Estimates, from a fitted model

# ML-estimated lattice thermal conductivity [W m⁻¹ K⁻¹]; ML-estimated Vickers hardness H_V [GPa]; ML-estimated melting point [K]; ML-estimated formation enthalpy [eV/atom]
EuPd5In3 is 1.60, 3.59, 1402, -0.68
Bi2Se0.98O0.74S0.03Te1.19 is 0.66, 1.03, 907, -0.51
Cu0.01Bi1.92Sb0.08S3 (Pnma) is 0.90, 1.22, 1014, -0.30
SnP7S3 is 3.38, 2.73, 872, -0.22
TaFeC2 is 24.1, 16.2, 2127, -0.25
PrSiRh2 is 5.5, 6.7, 1818, -0.97
ZnGa4Sb4S is 8.0, 4.11, 1075, -0.32
AlBa3Sb3 is 0.86, 2.17, 1413, -1.05
FeNaP is 6.9, 4.12, 1290, -0.54
SrCu2Te2 is 1.03, 1.66, 1340, -0.81
La5Gd6Al2 is 1.89, 1.20, 1185, -0.21
InSeS is 1.96, 1.68, 1010, -0.55
Mg2SiS4 is 3.92, 3.41, 1506, -1.37
K4La3Te9 is 1.12, 1.25, 1155, -1.34
Ce2O (I4/mmm) is 7.5, 2.92, 1872, -2.07
Ni0.4Ag0.6RbS2 is 0.80, 1.65, 908, -0.69